These calculated values have been blurred a little, so none is exact

approximate hybrid DFT (HSE06) gives a complex of silicon replacing hafnium and titanium replacing hafnium in polar orthorhombic hafnia (space group Pca2_1, No. 29) a transition level above valence band (0/-1) of 3.35 eV. approximate hybrid DFT (HSE06) predicts that Mn on Ga's site next to interstitial N in wurtzite GaN (space group P63mc) has a transition level above valence band (0/-1) of 2.18 eV.